# Learned estimates of DFT results for real and hypothetical materials (not calculations)

Calculations on Eu5Ga3Co12IrPt3 (Cmcm) with ML-r2SCAN+rVV10 yield a density of states at the Fermi energy of 0.92 per eV per atom.

Calculations on Hf2ZrMn6C6 (P-1, No. 2) with ML-r2SCAN yield a normalized volume derivative of the magnetic moment, (V/M)(dM/dV) of 1.67.

With ML-r2SCAN, we obtain for HfNb2C2 (P-3m1, No. 164) an absorptance averaged over the solar spectrum in the opaque limit of 46.3 %.

With ML-r2SCAN, we obtain for La4Mn2Be2MoRh4 (Immm) a minimum plasma energy ħω_p of 1.75 eV.